ML estimates for known or invented materials

At the ML-r2SCAN+rVV10 level, Sr2MnScTe5 (space group Cmc21) shows a logarithmic derivative of the magnetic moment with respect to volume of 0.21.